Machine-learning estimates, not calculations

formula & theory & remark & result \\
\hline
I-4 Ni3P(101) on Cmcm Ca3VN3(010) & ML-estimated r²SCAN+rVV10 & this method failed a lab check: work of separation & work of separation (WoS) 1.97 J/m2 \\
Pt$_3$Sn(111)/scheelite-type LiYF$_4$(101) stack & ML-estimated r²SCAN+rVV10 & this method failed a lab check: a work of adhesion's change between two substrates & interfacial cleavage energy 0.47 J/m2 \\
R$\bar{3}$c LaAlO$_3$(10$\bar{1}$4) with a Fd$\bar{3}$m Bi$_2$Sn$_2$O$_7$(110) overlayer & ML-estimated r²SCAN+rVV10 & - & work of separation (WoS) 1.29 J/m2 \\
Pnnm FeSe$_2$(010) with a P3$_2$21 SiO$_2$(10$\bar{1}$0) overlayer & ML-estimated r²SCAN+rVV10 & - & work of separation (WoS) 1.56 J/m2 \\
Fm$\bar{3}$m Ag(110) with a Pm$\bar{3}$m NdZn(100) overlayer & ML-estimated r²SCAN+rVV10 & - & work of separation (WoS) 2.17 J/m2 \\
Fm-3m Al(110) on Pm-3m AuZn(111) & ML-estimated r²SCAN+rVV10 & - & work of separation (WoS) 2.43 J/m2 \\
Sr(001) on YF3(111) (β-YF3 structure) & ML-estimated r²SCAN+rVV10 & this method failed a lab check: a work of adhesion's change between two substrates & interfacial cleavage energy 0.76 J/m2 \\
P4/mbm YB4(100) on P4/mmm FePt(100) & ML-estimated r²SCAN+rVV10 & - & work of separation (WoS) 3.03 J/m2 \\
R-3m Bi(01-15) on C2/c YNbO4(010) & ML-estimated r²SCAN+rVV10 & this method failed a lab check: work of separation & work of separation (WoS) 0.27 J/m2 \\
Mg(0001) on NbB(010) (CrB structure) & ML-estimated r²SCAN+rVV10 & this method has passed no lab check, and failed one on pairs that react & interfacial cleavage energy 2.61 J/m2 \\
P4$_2$/mnm TaO$_2$(100) with an Im$\bar{3}$m Nb(110) overlayer & ML-estimated r²SCAN+rVV10 & - & work of separation (WoS) 2.46 J/m2 \\
Pm-3n Nb3Au(111) on P-3m1 HfSe2(0001) & ML-estimated r²SCAN+rVV10 & this method failed a lab check: work of separation & work of separation (WoS) 1.65 J/m2 \\
P2$_1$3 RuSi(100) with a F$\bar{4}$3m BP(110) overlayer & ML-estimated r²SCAN+rVV10 & - & work of separation (WoS) 2.45 J/m2 \\
Pm$\bar{3}$m Ca$_3$SnO(110) with a P4/mmm CuAu(001) overlayer & ML-estimated r²SCAN+rVV10 & this method failed a lab check: work of separation & work of separation (WoS) 2.22 J/m2 \\
P63/mmc Zr(0001) on I41/amd TaBO4(100) & ML-estimated r²SCAN+rVV10 & this method failed a lab check: work of separation & work of separation (WoS) 2.99 J/m2 \\
Fddd Sc$_2$Te$_3$(001) with a Fd$\bar{3}$m Ge(110) overlayer & ML-estimated r²SCAN+rVV10 & - & work of separation (WoS) 1.12 J/m2 \\
Fm$\bar{3}$m PtSn$_2$(111) with an I4/mmm La$_2$BiO$_2$(101) overlayer & ML-estimated r²SCAN+rVV10 & - & work of separation (WoS) 1 J/m2 \\
P4/mmm FePt(001) with a Fm$\bar{3}$m ScB$_{12}$(100) overlayer & ML-estimated r²SCAN+rVV10 & - & work of separation (WoS) 5.13 J/m2 \\
Pnma ScAlO$_3$(100) with a C2/c LiTa$_3$O$_8$(110) overlayer & ML-estimated r²SCAN+rVV10 & - & work of separation (WoS) 1.74 J/m2 \\
Im$\bar{3}$m Ta(110) with a Pm$\bar{3}$m FeCo(110) overlayer & ML-estimated r²SCAN+rVV10 & - & work of separation (WoS) 5.23 J/m2 \\
I4/mcm Ir$_3$Si(101) with a P6/mmm ZrB$_2$(0001) overlayer & ML-estimated r²SCAN+rVV10 & - & work of separation (WoS) 6.37 J/m2 \\
I4/mmm NbGa$_3$(101) with a Fm$\bar{3}$m InTe(110) overlayer & ML-estimated r²SCAN+rVV10 & - & work of separation (WoS) 1.54 J/m2 \\
Au(001) on VC(110) (rock salt structure) & ML-estimated r²SCAN+rVV10 & this method has passed no lab check, and failed one on pairs that react & interfacial cleavage energy 2.85 J/m2 \\
Pnma Ca$_3$SiO(100) with a Fm$\bar{3}$m Au(100) overlayer & ML-estimated r²SCAN+rVV10 & this method failed a lab check: work of separation & work of separation (WoS) 2.05 J/m2 \\
Pm$\bar{3}$m PaIr$_3$(110) with a P6$_3$/mmc Cr$_2$AlC(10$\bar{1}$0) overlayer & ML-estimated r²SCAN+rVV10 & - & work of separation (WoS) 3.49 J/m2 \\
I4/mcm W$_5$Si$_3$(100) with a P$\bar{3}$1c Ti$_6$O(10$\bar{1}$0) overlayer & ML-estimated r²SCAN+rVV10 & - & work of separation (WoS) 5.23 J/m2 \\
Fd-3m LiGa(111) on I41/amd Sn(101) & ML-estimated r²SCAN+rVV10 & - & work of separation (WoS) 1.12 J/m2 \\
Pm$\bar{3}$m CoAl(111) with an I4/mcm Co$_2$B(101) overlayer & ML-estimated r²SCAN+rVV10 & - & work of separation (WoS) 4.67 J/m2 \\
Pnma YCuS$_2$(100) with a Fm$\bar{3}$m RbH(110) overlayer & ML-estimated r²SCAN+rVV10 & - & work of separation (WoS) 0.63 J/m2 \\
R$\bar{3}$m NaRhO$_2$(0001) with a Fm$\bar{3}$m Al(111) overlayer & ML-estimated r²SCAN+rVV10 & this method failed a lab check: work of separation & work of separation (WoS) 0.71 J/m2 \\
Fd$\bar{3}$m Si(100) with an Im$\bar{3}$m Li(100) overlayer & ML-estimated r²SCAN+rVV10 & this method failed a lab check: work of separation & work of separation (WoS) 2.01 J/m2 \\
Pm$\bar{3}$n Nb$_3$Pt(110) with a Fm$\bar{3}$m NiSi$_2$(110) overlayer & ML-estimated r²SCAN+rVV10 & - & work of separation (WoS) 4.64 J/m2 \\